non-crystalline In₁₉Se₆₃S₁₈ by ML-r2SCAN+rVV10 (remark: a learned potential made the glass) → density (d) 4.52 g/cm^3
non-crystalline Ge₃₂Si₅Te₄₉Se₁₄ by ML-r2SCAN+rVV10 (remark: a learned potential made the glass) → density (d) 5.03 g/cm^3
a-Ni₆₅Y₃₁Mo₄ by ML-r²SCAN (remark: a learned potential made the glass) → density (d) 7.09 g/cm^3
amorphous As21Ge12Si67 by ML-r2SCAN+rVV10 (remark: a learned potential made the glass) → density (d) 3.91 g/cm^3
non-crystalline 50.5La₂O₃-43.7Ta₂O₅-5.8HfO₂ (mol%) by ML-r2SCAN+rVV10 (remark: a learned potential made the glass) → density (d) 7.23 g/cm^3
non-crystalline 88SiO₂-4.7Na₂O-7.3BaO (mol%) by ML-r2SCAN+rVV10 (remark: a learned potential made the glass) → density (d) 2.54 g/cm^3
a-P₃₃Ga₆₇ by ML-r2SCAN+rVV10 (remark: a learned potential made the glass) → density (d) 4.89 g/cm^3
non-crystalline 84.8SiO₂-8.7B₂O₃-6.5CaO (mol%) by ML-r2SCAN+rVV10 (remark: a learned potential made the glass) → density (d) 2.22 g/cm^3
non-crystalline 48SnO₂-33ZnO-19MgO (mol%) by ML-r2SCAN+rVV10 (remark: a learned potential made the glass) → density (d) 5.86 g/cm^3
non-crystalline 82.4GeO₂-17.6Li₂O (mol%) by ML-r2SCAN+rVV10 (remark: a learned potential made the glass) → density (d) 3.90 g/cm^3
a-Ni₈₀Si₁₄Ta₆ by ML-r²SCAN (remark: a learned potential made the glass) → density (d) 9.25 g/cm^3
non-crystalline Ta₃₀Se₄₄Te₂₆ by ML-r2SCAN+rVV10 (remark: a learned potential made the glass) → density (d) 7.23 g/cm^3
non-crystalline La₄₆Se₅₄ by ML-r2SCAN+rVV10 (remark: a learned potential made the glass) → density (d) 5.91 g/cm^3
amorphous B61Ba39 oxide by ML-r2SCAN+rVV10 (remark: a learned potential made the glass) → density (d) 4.02 g/cm^3
amorphous Mo43La31Y26 oxynitride with 49% N by ML-r2SCAN+rVV10 (remark: a learned potential made the glass) → density (d) 5.86 g/cm^3
a-Si-La-O-N (cation ratio Si:La = 91:9, N/(N+O) = 0.06) by ML-r2SCAN+rVV10 (remark: a learned potential made the glass) → density (d) 2.70 g/cm^3